# Predictions of a model fitted to DFT (not calculations)

1. La7TmGe14Pt14 (R-3c): ML-r2SCAN absorptive part of the interband relative permittivity at 2 eV 15
2. ScLaB (P-3m1): ML-r2SCAN absorptive part of the interband relative permittivity at 2 eV 19
3. CaRuIn6 (P-62m): ML-r2SCAN absorptive part of the interband relative permittivity at 2 eV 26
4. Ti4SbAgS2 (P-6m2): ML-r2SCAN absorptive part of the interband relative permittivity at 2 eV 18
5. Y5AsS4 (Immm): ML-r2SCAN absorptive part of the interband relative permittivity at 2 eV 1.0
6. TlIrZrN (P4/nmm): ML-r2SCAN absorptive part of the interband relative permittivity at 2 eV 16
7. Pt2Ag3InZn13 (C2/m): ML-r2SCAN absorptive part of the interband relative permittivity at 2 eV 21
8. Ce4O4Ru3 (Pbam): ML-r2SCAN absorptive part of the interband relative permittivity at 2 eV 16
9. Pt2Ru2La2C (P-62m): ML-r2SCAN absorptive part of the interband relative permittivity at 2 eV 21
10. Al2Pd2Ti (C2/m): ML-r2SCAN absorptive part of the interband relative permittivity at 2 eV 21
11. Hf2In3B2 (P-6m2): ML-r2SCAN absorptive part of the interband relative permittivity at 2 eV 23
12. Mn4Nb5Ti2 (C2/m): ML-r2SCAN absorptive part of the interband relative permittivity at 2 eV 34
13. CaGa5 (Immm): ML-r2SCAN absorptive part of the interband relative permittivity at 2 eV 31
14. RuCu8Sc4Mg6La (P4/nmm): ML-r2SCAN absorptive part of the interband relative permittivity at 2 eV 13
15. Sc2MoMn (P4mm): ML-r2SCAN absorptive part of the interband relative permittivity at 2 eV 21
16. Ba2Sr2AlGe2PPt2 (P4/mbm): ML-r2SCAN absorptive part of the interband relative permittivity at 2 eV 11
17. Pt2FeIn3La9C2 (P-3m1): ML-r2SCAN absorptive part of the interband relative permittivity at 2 eV 16
18. FeWY2Si2 (P-4m2): ML-r2SCAN absorptive part of the interband relative permittivity at 2 eV 17
19. RhBi2Pt5 (Fmm2): ML-r2SCAN absorptive part of the interband relative permittivity at 2 eV 31
20. RuMnVGe (F-43m): ML-r2SCAN absorptive part of the interband relative permittivity at 2 eV 48
21. ZnCa3 (Pnma): ML-r2SCAN absorptive part of the interband relative permittivity at 2 eV 5.5
22. Pd7HfAs2 (I4/mmm): ML-r2SCAN absorptive part of the interband relative permittivity at 2 eV 28
23. Ti3WC4 (I4/mmm): ML-r2SCAN absorptive part of the interband relative permittivity at 2 eV 9
24. In2Ir2La (P2_1/m): ML-r2SCAN absorptive part of the interband relative permittivity at 2 eV 19